ML-DFT-r2SCAN predicts that Y2Si9B36C(24-1) surface [Cm, No. 8] (from the bulk band edges) has an IP of 5.22 eV.
ML-r²SCAN with HSE06 band edges predicts that Nb3Ga on β-Ga2O3(100) (remark: this method failed a lab check) has an n-SBH of 0.32 eV.
ML-DFT-r2SCAN gives Ti4VBi2 [I4/mcm] a B0 of 81 GPa.
ML-r²SCAN+rVV10 predicts that amorphous Ge13Se28Te59 (remark: a learned potential made the glass) has an energy of formation from the elements of 0.02 eV atom⁻¹.